Approximate values: calculated results with some random noise added.

Density functional theory with approximate PBE0 puts the transition level above valence band (+2/+1) for Si on Al's site next to a vacancy of N in wurtzite AlN (P63mc) at about 3.51 eV.
With approximate r²SCAN, the transition level above valence band (+1/0) for In on Si's site next to Pt on Si's site in diamond cubic Si (Fd-3m) is about -0.20 eV.
For reference, the approximate r²SCAN transition level above valence band (+1/0) for the Al–Al complex (Al(B)–Al(B)) in h-boron nitride (remark: Al_B–Al_B(0) has rearranged away from the named sites) is 0.24 eV.
The predicted transition level above valence band (-2/-3) for the Al–Ti complex (Al(Hf)–Ti(Hf)) in monoclinic hafnia, using approximate r²SCAN, is about 4.25 eV.
